crystal, space group, method, remark, result
Fr2Li2P2Se6, C2/m, ML-r2SCAN meta-GGA, without LO-TO splitting, highest Γ-point phonon frequency 509 cm-1
PbSnO3/KTa0.75Nb0.25O3 on Ba0.5Sr0.5Hf0.25Sn0.75O3(001), -, an ML model of a dielectric-dependent hybrid + spin-orbit coupling, this method failed a lab check, valence band step from KTa₀.₇₅Nb₀.₂₅O₃ to PbSnO₃ 0.4 eV
Hf₆Pt₃GeO₂₀, P-42m, ML-HSE06 hybrid DFT, -, predicted Eg 3.7 eV
Nd₂In₂Ni₂Sb₅As, I-42d, ML-r2SCANh, 4f levels left out, predicted Eg 0.0 eV
scandium phosphide/AlGaSb₂ (110) Schottky contact, -, ML-r2SCAN with HSE06 band edges, this method failed a lab check, electron barrier height 0.5 eV
bilayer YI₃, -, ML-r2SCAN+rVV10, this method failed a lab check, W_sep 0.17 J m-2
LaPt₂Ga₅, Immm, ML-r2SCAN meta-GGA, -, shear elastic modulus 44 GPa
Li₅IrBr₈, P1, ML-r2SCAN+U, -, valence-band hole effective mass 5 m₀